Estimated by a model fitted to DFT

At the estimated r2SCAN+rVV10 level, I41md TaAs(001) on Fd-3m PrMg2(110) shows a work per unit area to separate the interface into two free surfaces of 2.9 J/m^2.